Neural-network predictions for materials that may not exist (not first-principles results):

Q: What does ML-DFT-r2SCAN give for tetragonal Na<sub>2</sub>PbF<sub>6</sub> (P4<sub>2</sub>/mnm)?
A: The Fröhlich polaron constant α of conduction electrons is 5.3.

Q: What does ML-r2SCAN with HSE06 band edges give for N at the O position in orthorhombic RbNa<sub>2</sub>BO<sub>3</sub> (Pmmn) (growth conditions most conducive to defect formation) (remark: further charges may be stable)?
A: The E<sub>f</sub>(q = +1, E<sub>F</sub> = E<sub>VBM</sub>) is 1.49 eV.